Estimates, from a fitted model

# ML-estimated Debye temperature θ_D [K]; ML-estimated thermal conductivity λ [W/(m K)]; ML-estimated volume per atom [Å³/atom]; ML-estimated enthalpy of formation [eV/at.]; ML-estimated modulus of elasticity [GPa]
BaLi₂.₉₂Cd₁₀.₀₈, 210 32 22.7 -0.23 58
Rb₀.₁K₀.₉Cl, 220 3.2 31.9 -2.3 22
Nd₂SrO₄, 380 1.9 15.91 -3.5 140
Sr₆Cd₃PbO₁₀, 350 1.3 15.95 -2.3 120
Rh1.08Ge0.4Si0.6, 370 9 13.84 -0.71 220
La₃MnO₇, 400 1.8 14.17 -3.2 150
Zr₀.₉SiSn₀.₁Rh, 400 9 15.92 -1.1 260
HfFeF6, 300 2.2 16.40 -3.4 69
ScCu₄Si, 410 25 13.38 -0.36 170
LaGeCl₂, 230 5.5 26.4 -2.0 49
Gd₀.₄₃Sm₀.₅₇Mn₂Ge₂, 350 3.9 17.77 -0.57 140
Ba₂LaWO₆, 310 1.7 15.81 -3.0 110
In₄O₃, 270 2.6 17.72 -1.3 80
La3Pd4Sn4, 230 7.5 23.4 -0.9 90
YBiTeSO, 200 1.2 23.6 -1.7 69
CdHg₃Rh₄O₁₀, 260 3.1 12.41 -0.9 110
NdErSi, 260 4.8 25.9 -0.71 100
ErW6Sn6, 320 9 19.44 -0.01 220
Tb₅InSn₃, 230 4.6 27.1 -0.78 100
Cu15Rh4, 320 55 12.19 -0.01 150
In₀.₉Fe₀.₁Sb (F4̄3m, #216), 200 2.6 30.8 -0.12 56
Gd₄Se₃N₂, 240 2.7 23.1 -2.0 90
Fe0.3Pt0.7, 290 27 14.34 -0.21 240
SrPtSb2, 220 11 26.1 -0.8 75